Estimates for ideal, clean interfaces

| Crystal | Method | Work of separation per unit area [J/m2] |
|---|---|---|
| P6/mmm SrAg5(11-21) on P6/mmm YCu5(10-10) | surrogate r2SCAN+rVV10 | 1.99 |
| TaTe2(20-1) (C2/m) grown on Ta(110) (Im-3m) | surrogate r2SCAN+rVV10 | 1.93 |
| MnPt(001) (P4/mmm) grown on Th(100) (Fm-3m) | surrogate r2SCAN+rVV10 | 3.5 |
| Pnma Pt3Ge2(001) on P4/mmm PdHg(110) | surrogate r2SCAN+rVV10 | 1.72 |